# Surrogate-model predictions for materials that may not exist

## trigonal Au4 In3 Ti4 (0001) surface (P-3m1)
ML-r²SCAN results
adsorption energy of F by r2SCAN: -0.96 eV

## orthorhombic Ge2 Li3 Pt3 (110) surface (Cmcm)
an ML model of the study of adsorption in HSE06+D4 (starting from r2SCAN's structures) results
adsorption energy of C by HSE06+D4: 3.16 eV

## monoclinic ordered Ga0.5Al1.5Au (11-3) surface (C2/m)
an ML model of the study of adsorption in HSE06 (starting from r2SCAN+rVV10's structures) results
adsorption energy of CO by HSE06: -0.47 eV

## orthorhombic Ba1 Cd1 Se2 (010) surface (Pmn2_1)
an ML model of the study of adsorption in HSE06 (starting from r2SCAN's structures) results
adsorption energy of CO by HSE06: -0.17 eV

## Te2PbS2O2 (Pnma), (100) surface
ML-r²SCAN results
adsorption energy of F by r2SCAN: 0.50 eV

## monoclinic Ni5 Ru2 (110) surface (C2/c)
ML-r²SCAN results
adsorption energy of O by r2SCAN: -0.34 eV

## orthorhombic Ir1 Rh10 Ru2 Tc1 V2 (011) surface (Immm)
ML-r²SCAN results
adsorption energy of H by r2SCAN: -0.76 eV

## Rh9Ge4B2 (I-42m), (110) surface
ML-r²SCAN results
adsorption energy of OH by r2SCAN: -0.44 eV

## Nb2IrCr3 (Fmmm), (111) surface
ML-BEEF-vdW, on RPBE's structures results
adsorption energy of OOH by BEEF-vdW: 1.68 eV

## orthorhombic indium tantalate (010) surface (Pnna)
ML-RPBE results
adsorption energy of COOH by RPBE: 0.33 eV

## orthorhombic Fe1 Ge2 Rh1 (010) surface (Pmc2_1)
ML-r²SCAN results
adsorption energy of F by r2SCAN: -0.76 eV

## tetragonal zinc germanium arsenide (110) surface (I-42d)
an ML model of the study of adsorption in HSE06+D4 (starting from r2SCAN's structures) results
adsorption energy of OH by HSE06+D4: 0.10 eV

## Ti2Cu2Cr (P4/mbm), (201) surface
an ML model of the study of adsorption in HSE06+D4 (starting from r2SCAN's structures) results
adsorption energy of H by HSE06+D4: -1.19 eV

## trigonal Au1 In2 Pd1 (10-10) surface (P-3m1)
ML-RPBE results
adsorption energy of COOH by RPBE: -0.06 eV

## Sc3ReNi8 (R3m), (10-11) surface
ML-r²SCAN results
adsorption energy of H by r2SCAN: -1.02 eV

## cubic Ni2 Si1 Ti1 (110) surface (Fm-3m)
ML-RPBE results
adsorption energy of H by RPBE: -0.66 eV

## triclinic Ni2 Pt3 (100) surface (P-1)
ML-r²SCAN results
adsorption energy of S by r2SCAN: -1.67 eV

## tetragonal Al2 Te5 Zn2 (110) surface (I-4)
an ML model of the study of adsorption in HSE06 (starting from r2SCAN+rVV10's structures) results
adsorption energy of O by HSE06: 0.61 eV

## GdInF6 (Fm-3m), (100) surface
an ML model of the study of adsorption in HSE06+D4 (starting from r2SCAN+rVV10's structures) results
adsorption energy of H by HSE06+D4: 0.43 eV

## Pm3Ba5 (Cmcm), (110) surface
an ML model of the study of adsorption in HSE06+D4 (starting from r2SCAN's structures) results
adsorption energy of CO by HSE06+D4: -2.32 eV

## Cu2Ta (Cmcm), (011) surface
ML-RPBE results
adsorption energy of C by RPBE: 1.67 eV

## rhombohedral Cr7 Mn1 Ru1 V7 (01-15) surface (R-3m)
ML-r²SCAN results
adsorption energy of NH3 by r2SCAN: -1.17 eV

## triclinic Ba3 Bi1 O4 Sn1 (-221) surface (P-1)
ML-RPBE results
adsorption energy of H by RPBE: -0.23 eV

## rhombohedral Hf2 In1 N1 (10-14) surface (R-3m)
an ML model of the study of adsorption in HSE06+D4 (starting from r2SCAN's structures) results
adsorption energy of S by HSE06+D4: -2.93 eV